A fitted model's guesses for possibly hypothetical materials (not first-principles results):

1. HfMgGe<sub>3</sub>O<sub>9</sub> (space group P-1, #2): ML-r2SCAN B<sub>0</sub> 199 GPa
2. LuKSe<sub>2</sub>(10-11) surface (space group R-3m, #166), from the bulk band edges: ML-r2SCAN ionisation energy 4.5 eV